Machine-learning estimates, not calculations

film of Ni (100) [Fm-3m] on ScAs (100) [Fm-3m] / ML-predicted r2SCAN+rVV10 / work of separation 2.82 J m⁻²
film of WC (11-20) [P-6m2] on MoC (10-10) [P-6m2] / ML-predicted r2SCAN+rVV10 / work of separation 5.26 J m⁻²